Learned estimates of DFT results for materials that may not exist (not calculations)

compound  symmetry  system  theory  result
Ge12AuGa3  P4/mmm  -  ML-r2SCAN  highest plasma frequency 3.86 eV
LiCCoO₄  No. 74  -  ML-r2SCAN shifted to the HSE06 gap  birefringence at long wavelengths 0.189
HgGe₂Bi₂  No. 141  -  ML-r2SCAN+rVV10  interband ε2 (1 eV) 34.0
Mg₃Mn₄Ge₄  No. 71  -  ML-r2SCAN  mean sound speed 3.06 km/s
GaAg₄₀Zn₁₅  No. 1  -  ML-r2SCAN  states at Fermi level 0.249 per eV per atom
Pt₃GaSi₅  No. 31  -  ML-r2SCAN  permittivity at 633 nm (ε2) 11.5
Ag₂MgSiTe₄  No. 121  -  ML-r2SCAN+rVV10 and r2SCAN  mean longitudinal polar phonon 27.5 meV
Ba₂ZnAs₂  No. 72  for T = 300 K  ML-r2SCAN+rVV10  tunnelling percent of conductivity 8.0